Surrogate-model predictions

Task: estimate the estimated r2SCAN+rVV10 result for the Si-terminated CoSi(111) (FeSi structure)–Ni(001) interface (remark: this method has passed no lab check, and failed one on pairs that react).
Answer: work of interfacial separation per unit area 4.32 J/m²

Q: What does estimated r2SCAN+rVV10 give for an α-Ti₂Se(010)/cubic VN(100) stack?
A: The interface separation energy is 2.24 J/m².

Task: estimate the estimated r2SCAN+rVV10 result for a tetragonal TiH₂(101)/orthorhombic BaPd(111) stack.
Answer: interface separation energy 1.27 J/m²

Q: What does estimated r2SCAN+rVV10 give for P63/mmc K3P(10-10) on R-3m Ba3As2O8(0001)?
A: The interface separation energy is 0.84 J/m².

Q: What does estimated r2SCAN+rVV10 give for a L12 VIr₃(110)/anti-ThCr2Si2-type La₂BiO₂(101) stack?
A: The interface separation energy is 2.31 J/m².

Q: What does estimated r2SCAN+rVV10 give for Fm-3m K2O(110) on Fm-3m KBr(110)?
A: The interface separation energy is 0.72 J/m².

Task: estimate the estimated r2SCAN+rVV10 result for a hexagonal TaB₂(101̄2)/tetragonal PaAs₂(001) stack.
Answer: interface separation energy 2.34 J/m²

Q: What does estimated r2SCAN+rVV10 give for a cubic MgAu(110)/fcc Cu(111) stack?
A: The interface separation energy is 2.53 J/m².

Task: estimate the estimated r2SCAN+rVV10 result for a cubic TmAu(100)/rutile IrO₂(110) stack.
Answer: interface separation energy 5.07 J/m²

Task: estimate the estimated r2SCAN+rVV10 result for an anti-Ruddlesden-Popper Ca₄P₂O(101)/wurtz-kesterite Ag₂ZnSiS₄(010) stack.
Answer: interface separation energy 0.99 J/m²

Q: What does estimated r2SCAN+rVV10 give for a cubic Rb₂SnCl₆(111)/4H-CdBr₂(0001) stack?
A: The interface separation energy is 0.23 J/m².

Q: What does estimated r2SCAN+rVV10 give for a TaN(101̄1) (P6̄m2)/trigonal Co₂AlSi₂(011̄1) stack?
A: The interface separation energy is 3.47 J/m².

Q: What does estimated r2SCAN+rVV10 give for I4/m Ti5Se4(100) on Fm-3m Pd(111)?
A: The interface separation energy is 2.34 J/m².

Q: What does estimated r2SCAN+rVV10 give for the Ni₂Si(210) (Co2Si structure)–RuAl(110) interface (remark: this method has passed no lab check, and failed one on pairs that react)?
A: The work of interfacial separation per unit area is 4.13 J/m².

Task: estimate the estimated r2SCAN+rVV10 result for a cubic NbC(100)/cubic Ca(111) stack.
Answer: interface separation energy 1.7 J/m²

Q: What does estimated r2SCAN+rVV10 give for a tetragonal NbPd₃(001)/CsCl-type LiTl(100) stack?
A: The interface separation energy is 2.19 J/m².

Q: What does estimated r2SCAN+rVV10 give for a cubic KBr(100)/ferroelectric orthorhombic HfO₂(100) stack?
A: The interface separation energy is 0.36 J/m².

Task: estimate the estimated r2SCAN+rVV10 result for P6/mmm MgB2(10-10) on P3221 SiO2(10-11) (remark: this method failed a lab check: work of separation).
Answer: interface separation energy 2.53 J/m²

Q: What does estimated r2SCAN+rVV10 give for a MAX-phase Ti₂GaN(0001)/hexagonal LaBr₃(101̄0) stack (remark: this method failed a lab check: work of separation)?
A: The interface separation energy is 0.91 J/m².

Q: What does estimated r2SCAN+rVV10 give for a bcc V(110)/sillenite Bi₁₂SiO₂₀(110) stack (remark: this method failed a lab check: work of separation)?
A: The interface separation energy is 3.89 J/m².

Q: What does estimated r2SCAN+rVV10 give for a hexagonal Tc(101̄0)/orthorhombic PtGe(001) stack?
A: The interface separation energy is 3.38 J/m².

Q: What does estimated r2SCAN+rVV10 give for a cubic MgAu(110)/tetragonal TiAl(001) stack?
A: The interface separation energy is 3.02 J/m².

Q: What does estimated r2SCAN+rVV10 give for Fd-3m ScNi2(100) on P213 CoSi(100)?
A: The interface separation energy is 3.55 J/m².

Task: estimate the estimated r2SCAN+rVV10 result for P63/mcm Nb5N6(10-12) on Pnma SrHfO3(001) (remark: this method failed a lab check: work of separation).
Answer: interface separation energy 1.8 J/m²